Neural-network predictions.

Calculations on amorphous As49Hf6Se25Te20 with ML-r²SCAN+rVV10 (remark: a learned potential made the glass) yield a density of 5.11 g/cm³.
With ML-r²SCAN+rVV10, we obtain for a-Ti0.72Hf0.28O2 (remark: a learned potential made the glass) a density of 5.61 g/cm³.
Calculations on a-Ge19Sb18Te63 with ML-r²SCAN+rVV10 (remark: a learned potential made the glass) yield a density of 5.68 g/cm³.
Calculations on a-La0.43Al0.28Hf0.29O1.645 with ML-r²SCAN+rVV10 (remark: a learned potential made the glass) yield a density of 6.47 g/cm³.
With ML-r²SCAN+rVV10, we obtain for a-Hf0.92Zr0.05Sc0.03OxNy (N/(N+O) = 0.35) (remark: a learned potential made the glass) a density of 9.61 g/cm³.
Calculations on a-Si0.54Al0.24B0.22O1.77 with ML-r²SCAN+rVV10 (remark: a learned potential made the glass) yield a density of 2.23 g/cm³.
With ML-r²SCAN+rVV10, we obtain for amorphous H53Ti42Si5 oxide (remark: a learned potential made the glass) a density of 3.44 g/cm³.
With ML-r²SCAN+rVV10, we obtain for amorphous Sb42Ge19Se39 (remark: a learned potential made the glass) a density of 5.35 g/cm³.